Y2Ag3Zn in Pmm2 was studied in ML-rev-vdW-DF2, where its predicted band gap E_g equals 0.00 eV.

Within ML-r2SCAN meta-GGA, SrCa3Be38N28 in P1 is found to have a predicted band gap E_g of 3.03 eV.

Cs6OBr3 in R-3c was studied in ML-r²SCAN+rVV10, where its predicted band gap E_g equals 0.00 eV.

Ba3RaGa2As2O6 in C2 was studied in ML-r²SCAN+rVV10, where its predicted band gap E_g equals 1.12 eV.

Within ML-r²SCAN+rVV10, Sc6Bi3SbSe2 in C2/m is found to have a predicted band gap E_g of 0.00 eV.

Within ML-r2SCAN meta-GGA, Ba3Y3Al28Ni7 in P-31m is found to have a predicted band gap E_g of 0.00 eV.

Ag6TiHg2S9 in Pbca was studied in ML-r²SCANh, where its predicted band gap E_g equals 1.16 eV.

Within ML-r²SCAN+rVV10, Mg2TiS4 in P42/ncm is found to have a predicted band gap E_g of 0.61 eV.

Within ML-r2SCAN meta-GGA, Ba3Ge2 in P4/mbm is found to have a predicted band gap E_g of 0.00 eV.

Within ML-r2SCAN meta-GGA, Na2Ti(OH)6 in P21 is found to have a predicted band gap E_g of 4.20 eV.

NaGd4S5 in R-3m was studied in ML-r2SCAN meta-GGA, where its predicted band gap E_g equals 0.00 eV.

Within ML-r²SCAN+rVV10, SrCa2CI2 in C2/c is found to have a predicted band gap E_g of 1.37 eV.

Sc3TeS3 in Pm was studied in ML-r2SCAN meta-GGA, where its predicted band gap E_g equals 0.00 eV.

Within ML-r²SCAN+rVV10, Ge10H8BiCl3N2 in P-1 is found to have a predicted band gap E_g of 1.31 eV.

Sc6AuLa in C2/m was studied in ML-r²SCAN+rVV10, where its predicted band gap E_g equals 0.00 eV.

Within ML-r2SCAN meta-GGA, Ti4C3O in R-3m is found to have a predicted band gap E_g of 0.00 eV.